Zn3Te2Se (#9) | ML-r2SCAN with spin–orbit coupling | conduction-band spin splitting: 0.0 meV
GaSi3C3N (#38) | ML-r2SCAN with spin–orbit coupling | conduction-band spin splitting: 0.0 meV